Rough figures, taken from calculations and perturbed at random.

The value we adopt for the approximate r2SCAN+rVV10 with HSE06 band edges conduction band discontinuity ΔE_c (positive if higher in RbLaS2) of rhombohedral RbLaS2(10-14) grown on trigonal PtS2(0001) is about 1.53 eV.
For the conduction band discontinuity ΔE_c (positive if higher in SiS2) of Ibam SiS2(110) on I4/mmm Ba2ZrO4(110), approximate r2SCAN+rVV10 with HSE06 band edges yields about -1.96 eV.
The approximate r2SCAN+rVV10 with HSE06 band edges data give the conduction band discontinuity ΔE_c (positive if higher in SiO2) for SiO2(001) (I-42d) grown on rhombohedral InSe(0001) as 3.21 eV.
The approximate r2SCAN+rVV10 with HSE06 band edges number for the conduction band discontinuity ΔE_c (positive if higher in RbHoSe2) of rhombohedral RbHoSe2(10-14) grown on monoclinic ZrO2(110) (remark: 4f levels left out) is about -1.00 eV.
What does approximate r2SCAN+rVV10 with HSE06 band edges give for the conduction band discontinuity ΔE_c (positive if higher in CdZnTe2) of tetragonal CdZnTe2(112) [zincblende (110)] grown on tetragonal FeGa3(101)? 0.2 eV.
